A machine-learned model estimated all of the following values to approximate the stated functional; they are not calculations or measurements. Some random noise has been added.

The short answer is that the ML-predicted HSE06 binding energy (positive if they attract) (between neutral defects) for the (Ti_i + Hf_i) complex in aluminium arsenide is 0.7 eV.
This section concerns the vacancy-centred MgC3V cluster in diamond cubic elemental silicon (Fd-3m) (remark: all defects neutral), whose total vacancy-dopant binding energy in ML-predicted HSE06 is 4.2 eV.
The relaxed adhesion energy (work per area to split the interface, minimized over which surface keeps the impurity) for fluorite-structured CeO₂(111) coated with Sn(100), with Cl at 10.5 atoms per nm² at the boundary (remark: this method failed a lab check: a work of adhesion's change between two substrates), according to ML-predicted r2SCAN+rVV10, is about 0.5 J/m².
Our ML-predicted r2SCAN estimate of the relaxed work of separation (cost per unit area of detaching the film, with the impurity on the more favourable face) for the TiN(001)/ZrO₂(100) (polar orthorhombic hafnia type) stack with N at 1/4 monolayer coverage between the layers (remark: not checked against measurements) is about 1.56 J/m².
For the Eb (> 0 is attractive) for neutral defects of a molybdenum interstitial defect adjacent to a sulfur interstitial defect (Mo_i–S_i) in zinc oxide (ZnO), ML-predicted HSE06 yields 4.31 eV.
The ML-predicted r2SCAN number for the relaxed interfacial work of separation of Pd(111)/delafossite-structured PtCoO₂(11-20) with B impurities at 3.5e14 cm⁻² between film and substrate (remark: not checked against measurements) is about 2.6 J/m².
In this work, the association energy for neutral pair from neutral constituents (positive = bound) for the Br(Ge)-Mg(Ge) complex in zinc-blende SiGe (ordered alloy) at the ML-predicted HSE06 level is 1.9 eV.
The entry for Cu(001) on pseudobrookite-structured Ta₃N₅(110) with C at 7.1 atoms per nm² trapped beneath the film (remark: this method failed its lab check) records the ML-predicted r2SCAN+rVV10 separation energy per unit area (after relaxation, impurity kept on the side that minimizes the energy) as 1.0 J/m².
For substitutional Sb on the Si site at the interface of Er on Si(001) (remark: an idealized interface), we find the ML-predicted r2SCAN segregation energy (minimum dopant energy over interface sites minus its energy within the semiconductor) to be about -1.6 eV.
The table lists the ML-predicted r2SCAN segregation energy for HfRh₃ on Si(110) with a single vanadium interstitial at the interface (remark: an idealized interface) as -3.0 eV.
The ML-predicted r2SCAN prediction for the work of separation of the Cu(001)/TaN(110) (rock salt type) interface after the addition of B at an areal density of 12.2 nm^-2 (remark: not checked against measurements) is 3.16 J/m².
The entry for the interface between Os(0001) and fluorite-structured CaF₂(111) containing H at a dose of 4.5e14 cm^-2 (remark: this method failed a lab check: a work of adhesion's change between two substrates) records the ML-predicted r2SCAN+rVV10 impurity-modified work of separation as about 0.5 J/m².
ML-predicted r2SCAN | the Al₃Sc(111)/rhombohedral oxyfluoride-structured YOF(0001) boundary decorated with 3.5e14 H atoms per square centimetre (remark: not checked against measurements) | relaxed separation work | 0.2 J/m²
Checked the ML-predicted r2SCAN work of separation (relaxed separated slabs minus the joined interface, per unit area, with the impurity on its preferred side) for a layer of Pt₃Sn(111) on a substrate of rock salt-structured TiC(001) with an amount of Cl equivalent to 3/4 ML sandwiched between them (remark: not checked against measurements) and got 0.32 J/m².
